Surrogate-model predictions

P63/m Nb3Se4(10-10) on P4132 Nb3Al2C(110)
functional: ML-estimated r2SCAN+rVV10
ideal work of separation: 2.14 J/m^2

P4/mbm Hf3Si2(110) on I4/mcm Ta5Ge3(110)
functional: ML-estimated r2SCAN+rVV10
ideal work of separation: 4.51 J/m^2